Machine-learning estimates for real and hypothetical materials (not simulated directly):

Calculations on BaV<sub>2</sub>FeF<sub>9</sub> in P2<sub>1</sub>/m, no. 11 with ML-r²SCAN+U yield a ∂E<sub>g</sub>/∂p of -5 meV/GPa.
With ML-r²SCAN, we obtain for La<sub>6</sub>Nb<sub>3</sub>Ga<sub>3</sub>Fe<sub>2</sub>B<sub>3</sub>C<sub>3</sub> in P4/mmm, no. 123 a R at λ = 550 nm of 51.4 %.
With ML-r²SCAN+rVV10, we obtain for P63mc GaN(11-20) on Fm-3m BaTe(100) an interfacial dipole energy of 1.08 eV.
With ML-r²SCAN, we obtain for Ca<sub>2</sub>IrC<sub>2</sub> in P-3m1, no. 164 an ε<sub>2</sub>^inter(3 eV) of 8.1.
Calculations on cubic LaCu₄Dy in F4̄3m, No. 216 with ML-r²SCAN (remark: 4f moments left out) yield a spin polarisation of the current of -9 %.
With ML-r²SCAN, we obtain for ZrCrIr<sub>2</sub> in Fm-3m, no. 225 an E<sub>coh</sub> with spin-orbit coupling of 6.06 eV atom⁻¹.
With ML-r²SCAN+rVV10, we obtain for YInBi2 in P2/m a Pugh's ductility index (B/G) of 2.19.
With ML-HSE, we obtain for MnPSiO<sub>5</sub> in Cc, no. 9 a total magnetic moment per atom of 0.000 Bohr magnetons per atom.